Machine-learning estimates for materials that may not exist

When a Ti vacancy (VTi) in orthorhombic TiGe7O16 in Immm, no. 71 (in the growth that favours it most) is calculated with ML-r²SCAN with HSE06 band edges (remark: further charges may be stable), the formation energy with the Fermi level at midgap is 7.61 eV. When interstitial C in C8H10N14O4 in P-1 (in the growth that favours it most) is calculated with ML-r²SCAN with HSE06 band edges (remark: further charges may be stable), the formation energy with the Fermi level at midgap is 2.99 eV. When a substitutional Mg impurity at the Y site (MgY) in monoclinic yttrium fluorosulfide in P21/m, no. 11 (in the growth that favours it most) is calculated with ML-r²SCAN with HSE06 band edges (remark: further charges may be stable), the formation energy with the Fermi level at midgap is 0.77 eV. We ran ML-r²SCAN with HSE06 band edges on Si on Al's site in LaAlO3 in Cmcm (in the growth that favours it most) (remark: further charges may be stable) and found that its formation energy with the Fermi level at midgap is -1.27 eV. We ran ML-r²SCAN+rVV10 with HSE06 band edges on P in an interstitial position (P_i) in tetragonal Hg2CuBSe4 in I-42m, no. 121 (in the growth that favours it most) (remark: further charges may be stable) and found that its formation energy with the Fermi level at midgap is 2.17 eV. When Sc on Mg's site in MgHgSe2 in P-4m2 (in the growth that favours it most) is calculated with ML-r²SCAN+rVV10 with HSE06 band edges (remark: further charges may be stable), the formation energy with the Fermi level at midgap is 0.16 eV. When Cl on Se's site in GeIrSe in P21 (in the growth that favours it most) is calculated with ML-r²SCAN with HSE06 band edges (remark: further charges may be stable), the formation energy with the Fermi level at midgap is 1.13 eV. We ran ML-r²SCAN with HSE06 band edges on a substitutional Si impurity at the O site (SiO) in monoclinic lanthanum oxysulfate in C2/c, no. 15 (in the growth that favours it most) (remark: further charges may be stable) and found that its formation energy with the Fermi level at midgap is 6.29 eV. We ran ML-r²SCAN with HSE06 band edges on interstitial Mg in Mg2ZnS3 in Cc (in the growth that favours it most) (remark: further charges may be stable) and found that its formation energy with the Fermi level at midgap is 1.66 eV. When Au in an interstitial position (Au_i) in rhombohedral yttrium oxyfluoride in R-3m, no. 166 (in the growth that favours it most) is calculated with ML-r²SCAN with HSE06 band edges (remark: further charges may be stable), the formation energy with the Fermi level at midgap is 5.02 eV. We ran ML-r²SCAN with HSE06 band edges on F vacancy in Rb3KTl2F6 in C2/m (in the growth that favours it most) (remark: further charges may be stable) and found that its formation energy with the Fermi level at midgap is 0.70 eV. We ran ML-r²SCAN with HSE06 band edges on a substitutional Cr impurity at the Sc site (CrSc) in hexagonal scandia in P63cm, no. 185 (in the growth that favours it most) (remark: further charges may be stable) and found that its formation energy with the Fermi level at midgap is 0.39 eV. We ran ML-r²SCAN+rVV10 with HSE06 band edges on a substitutional Sc impurity at the S site (ScS) in orthorhombic Sn4SeS3 in Pmn21, no. 31 (in the growth that favours it most) (remark: further charges may be stable) and found that its formation energy with the Fermi level at midgap is 2.41 eV. When a S vacancy (VS) in cubic Zn4Te3S in P-43m, no. 215 (in the growth that favours it most) is calculated with ML-r²SCAN with HSE06 band edges (remark: further charges may be stable), the formation energy with the Fermi level at midgap is 1.84 eV. We ran an ML model of the study of a defect (r²SCAN+rVV10, against HSE06's band edges) on H in an interstitial position (H_i) in cubic Ga4Sb3P in P-43m, no. 215 (remark: further charges may be stable) and found that its ΔEf of the defect at midgap under optimal growth conditions for its formation is 1.81 eV. We ran ML-r²SCAN with HSE06 band edges on a substitutional N impurity at the O site (NO) in tetragonal hafnia in P42/nmc, no. 137 (in the growth that favours it most) (remark: further charges may be stable) and found that its formation energy with the Fermi level at midgap is 1.02 eV. We ran an ML model of the study of a defect (r²SCAN, against HSE06's band edges) on a substitutional La impurity at the Hg site (LaHg) in rhombohedral Cd2HgO3 in R-3m, no. 166 (remark: further charges may be stable) and found that its ΔEf of the defect at midgap under optimal growth conditions for its formation is 1.53 eV. When H in an interstitial position (H_i) in cubic Ho2SrO4 in Fd-3m, no. 227 (in the growth that favours it most) is calculated with ML-r²SCAN with HSE06 band edges (remark: further charges may be stable), the formation energy with the Fermi level at midgap is 0.97 eV. We ran ML-r²SCAN+rVV10 with HSE06 band edges on H in an interstitial position (H_i) in cubic AlIn3Sb4 in P-43m, no. 215 (in the growth that favours it most) (remark: further charges may be stable) and found that its formation energy with the Fermi level at midgap is 1.87 eV. We ran ML-r²SCAN with HSE06 band edges on a substitutional Zn impurity at the Na site (ZnNa) in orthorhombic ZrCuNaS3 in Cmcm, no. 63 (in the growth that favours it most) (remark: further charges may be stable) and found that its formation energy with the Fermi level at midgap is 1.01 eV. We ran an ML model of the study of a defect (r²SCAN, against HSE06's band edges, with one trapped carrier's self-interaction removed) on a substitutional As impurity at the Se site (AsSe) in cubic SnSr3Se4 in I-43m, no. 217 (remark: further charges may be stable) and found that its ΔEf of the defect at midgap under optimal growth conditions for its formation is 0.51 eV. We ran ML-r²SCAN with HSE06 band edges on I on O's site in Bi3Ga5O12 in Ia-3d (in the growth that favours it most) (remark: further charges may be stable) and found that its formation energy with the Fermi level at midgap is 4.71 eV. When Ba on Zr's site in BaSrCeZrO6 in P-1 (in the growth that favours it most) is calculated with ML-r²SCAN with HSE06 band edges (remark: further charges may be stable), the formation energy with the Fermi level at midgap is 3.12 eV. When antisite Zn on the Si sublattice (ZnSi) in trigonal ZnMgSi9Ge5As6 in P-3m1, no. 164 is calculated with an ML model of the study of a defect (r²SCAN+rVV10, against HSE06's band edges) (remark: further charges may be stable), the ΔEf of the defect at midgap under optimal growth conditions for its formation is 0.65 eV.